- B11H14Sn4O7 [P-1, No. 2]: ML-r2SCAN+rVV10 estimated bandgap 2.10 eV
- monoclinic V2O5(001) contacted by monoclinic Ir4Si5(001): ML-r2SCAN+rVV10 with HSE06 band edges (remark: this method failed a lab check) n-type Schottky barrier 0.29 eV
- Sc2VC2 [P-3m1, No. 164]: ML-r²SCAN ħω_p 2.70 eV
- Ba2Sn3O8 [P63mc, No. 186], T = 300 K: ML-r²SCAN κ_lat without phonon-isotope scattering 4.0 W m-1 K-1
- Sr2Sn2PN3 [P21, No. 4]: ML-r2SCAN, quasi-harmonic to first order direction-averaged linear expansion coefficient α_L(300 K) computed with the r2SCAN functional 8.7 ppm/°C
- Ca2LaMoO5N [Cmc21, No. 36]: ML-r2SCAN+rVV10 shear modulus μ 35.3 GPa
- amorphous Si0.9Mg0.1O1.9 on SiGe: ML-r2SCAN with hybrid band edges, after melting in r2SCAN (remark: this method failed a lab check) electron barrier height 3.44 eV
- Ce3V4Si4 (123) surface [Immm, No. 71]: ML-RPBE E_ads(O) from RPBE -2.68 eV